{"formula": "bismuth vanadium oxide BiVO₄", "sg": "Pna2₁", "case": "tin dopant on a bismuth site (Sn_{Bi})", "xc": "ML-HSE", "remark": "further charges may be stable", "transition level above valence band (0/-1) [eV]": 2.2}
{"formula": "magnesium tungsten nitride MgWN₂", "sg": "P6₃/mmc", "case": "nitrogen-on-tungsten antisite defect (NW)", "xc": "ML-r²SCAN with HSE06 band edges", "remark": "further charges may be stable", "transition level above valence band (0/-1) [eV]": 0.6}
{"formula": "Na10O3Br4", "sg": "I4/mmm", "case": "La on Na's site", "xc": "ML-HSE", "remark": "further charges may be stable", "transition level above valence band (0/-1) [eV]": 3.7}
{"formula": "CdInPSe", "sg": "R3m", "case": "magnesium dopant on a cadmium site (MgCd)", "xc": "ML-DD-RSH-CAM", "remark": "further charges may be stable", "transition level above valence band (0/-1) [eV]": 2.1}
{"formula": "NaPbB5O9", "sg": "P21/c", "case": "Cs on Pb's site", "xc": "ML-r²SCAN with HSE06 band edges", "remark": "further charges may be stable", "transition level above valence band (0/-1) [eV]": 1.7}
{"formula": "copper beryllium tin selenide Cu₂BeSnSe₄", "sg": "I-4", "case": "vanadium dopant on a tin site", "xc": "ML-r²SCAN with HSE06 band edges", "remark": "further charges may be stable", "transition level above valence band (0/-1) [eV]": 0.5}
{"formula": "sodium erbium sulfide NaErS₂", "sg": "R-3m", "case": "zirconium dopant on an erbium site (ZrEr)", "xc": "ML-HSE", "remark": "further charges may be stable; 4f levels left out", "transition level above valence band (0/-1) [eV]": 3.2}
{"formula": "indium aluminum phosphide In₇AlP₈", "sg": "F-43m", "case": "carbon dopant on a phosphorus site (CP)", "xc": "ML-HSE", "remark": "further charges may be stable", "transition level above valence band (0/-1) [eV]": 0.1}
{"formula": "zirconium oxide ZrO₂", "sg": "P4₂/mnm", "case": "vanadium dopant on a zirconium site", "xc": "ML-HSE", "remark": "further charges may be stable", "transition level above valence band (0/-1) [eV]": 2.4}
{"formula": "Sr₆CaHf(BO₃)₆", "sg": "R-3", "case": "chlorine dopant on an oxygen site (ClO)", "xc": "ML-HSE", "remark": "further charges may be stable", "transition level above valence band (0/-1) [eV]": 5.1}
{"formula": "aluminum molybdenum oxide Al₂Mo₃O₁₂", "sg": "Pbcn", "case": "nitrogen dopant on an oxygen site (NO)", "xc": "ML-r²SCAN with HSE06 band edges", "remark": "further charges may be stable", "transition level above valence band (0/-1) [eV]": 2.5}
{"formula": "scandium selenide Sc₂Se₃", "sg": "Fddd", "case": "magnesium dopant on a scandium site (MgSc)", "xc": "ML-HSE", "remark": "further charges may be stable", "transition level above valence band (0/-1) [eV]": 0.0}